Surrogate-model predictions

| Compound | Symmetry | System | Functional | Remark | Result |
|---|---|---|---|---|---|
| β-Ga2O3 | - | nearest-neighbor pair of an extra, interstitial iron atom and a fluorine atom occupying an oxygen site | ML-estimated HSE06 | shallow levels aren't counted | ε(+2/+1) above the valence band maximum 3.19 eV |
| wurtzite GaN | - | complex of an Y atom occupying a Ga site and Zn replacing a Ga atom | surrogate HSE06 | shallow levels aren't counted | 0/-1 charge-state transition energy above the VBM 0.4 eV |
| monoclinic ZrO2 | - | C atom at an interstitial site beside an I atom occupying an O site | ML-estimated HSE06 | shallow levels aren't counted | location of ε(+5/+2) above the valence band edge 2.62 eV |
| α-Al2O3 | - | Sn_Al-Zn_Al pair | ML-estimated HSE06 | shallow levels aren't counted | E(+2/+1) − E_VBM 0.15 eV |
| bulk 2H-WS2 | - | Hf on the W sublattice adjacent to the B-on-W substitution | ML-estimated HSE06 | shallow levels aren't counted | thermodynamic charge transition level (-1/-2) from the valence band 0.63 eV |
| α-quartz SiO2 | - | Zn on Si's site next to interstitial Li | ML-estimated HSE06 | shallow levels aren't counted | transition level for +1/0 relative to the VBM 0.68 eV |
| beta-Si3N4 | - | Be on Si's site next to N on Si's site | ML-predicted HSE06 | shallow levels aren't counted | position of the -3/-4 level above the VBM 4.58 eV |
| anatase TiO2 | I41/amd | K substituting for Ti next to one Cl atom in an interstitial position | estimated HSE06 | shallow levels aren't counted | transition level above valence band (-3/-4) 3.47 eV |
| h-BN | - | nearest-neighbor pair of substitutional Zn on the B sublattice and Se at a N site | ML-predicted HSE06 | shallow levels aren't counted | +1/0 charge-state transition energy above the VBM 0.87 eV |
| diamond-cubic Ge | Fd-3m | Y on the Ge sublattice with the Ge vacancy as its nearest neighbour | estimated HSE06 | shallow levels aren't counted | thermodynamic -1/-2 level above the valence band 0.41 eV |
| Hf0.5Zr0.5O2 in hafnia's polar orthorhombic form, with Hf and Zr in alternate (001) planes | - | nearest-neighbour pair of Li substituting for Zr and one Al atom in place of a host Zr atom | estimated HSE06 | shallow levels aren't counted | -1/-2 thermodynamic level (from VBM) 1.41 eV |
| MgO | Fm-3m | interstitial Co atom next to Na at an interstitial site | ML-HSE06 | shallow levels aren't counted | energy of the +2/+1 transition above the valence band top 4.97 eV |